Calculated results with some random noise added

monoclinic HfO2, Lu atom occupying a Hf lattice site complexed with a Ca atom occupying a Hf lattice site | approximate HSE06 (remark: the host may rearrange around Ca_Hf–Lu_Hf(+2); the host may rearrange around Ca_Hf–Lu_Hf(+1)) | charge-state transition level (2+/+) referenced to the VBM 0.45 eV
AlN, N vacancy complexed with a S atom occupying a N lattice site | approximate HSE06 | charge-state transition level (2+/+) referenced to the VBM 3.16 eV